Estimates for ideal, clean interfaces

We ran ML-predicted r2SCAN+rVV10 on cubic YbHg(110) grown on tetragonal ZrSiS(001) and found that its work of separation is 1.44 J/m².